Estimated by a model fitted to DFT

We ran ML-predicted HSE06 on the Si_Hf-Te_O complex in polar orthorhombic HfO2 (remark: shallow levels aren't counted) and found that its location of ε(+6/+4) above the valence band edge is 0.88 eV.